Neural-network predictions for materials that may not exist

Hf31.5Ti6O37.5N25 glass
functional: ML-r2SCAN with HSE06's shift
remark: a learned potential made the glass; this method failed a lab check
predicted Tauc gap energy ET: 3.18 eV

Y21.9Sr15.3Ta4.1O58.6 glass
functional: ML-r2SCAN with HSE06's shift
remark: a learned potential made the glass; this method failed a lab check
predicted Tauc gap energy ET: 4.89 eV

amorphous Al71Ti21Li8 oxide
functional: ML-r2SCAN with HSE06's shift
remark: a learned potential made the glass; this method failed a lab check
predicted Tauc gap energy ET: 4.42 eV

amorphous Ge30Se32S38
functional: ML-r2SCAN with HSE06's shift
remark: a learned potential made the glass; this method failed a lab check
predicted Tauc gap energy ET: 1.93 eV

Ti23.7Te9.7O66.7 glass
functional: ML-r2SCAN with HSE06's shift
remark: a learned potential made the glass; this method failed a lab check
predicted Tauc gap energy ET: 3.70 eV

Hf25.5In9.4O65.1 glass
functional: ML-r2SCAN with HSE06's shift
remark: a learned potential made the glass; this method failed a lab check
predicted Tauc gap energy ET: 4.44 eV

Nb17.5Bi15.5O67 glass
functional: ML-r2SCAN with HSE06's shift
remark: a learned potential made the glass; this method failed a lab check
predicted Tauc gap energy ET: 3.77 eV

SiTeSe glass (atomic ratio Si:Te:Se = 23:71:6)
functional: ML-r2SCAN with HSE06's shift
remark: a learned potential made the glass; this method failed a lab check
predicted Tauc gap energy ET: 0.97 eV

amorphous Ga80P14Cu6 oxide
functional: ML-r2SCAN with HSE06's shift
remark: a learned potential made the glass; this method failed a lab check
predicted Tauc gap energy ET: 3.82 eV

Ta16.6Si10Al4.7O68.7 glass
functional: ML-r2SCAN with HSE06's shift
remark: a learned potential made the glass; this method failed a lab check
predicted Tauc gap energy ET: 4.96 eV

amorphous Te41B41Sr18 oxide
functional: ML-r2SCAN with HSE06's shift
remark: a learned potential made the glass; this method failed a lab check
predicted Tauc gap energy ET: 3.96 eV

GeS glass (atomic ratio Ge:S = 14:86)
functional: ML-r2SCAN with HSE06's shift
remark: a learned potential made the glass; this method failed a lab check
predicted Tauc gap energy ET: 2.45 eV